Estimates for ideal, clean interfaces

tetragonal CuInSe2(101)/orthorhombic FeP2(010) stack by ML-r²SCAN+rVV10 => work of separation per unit area 0.88 J/m2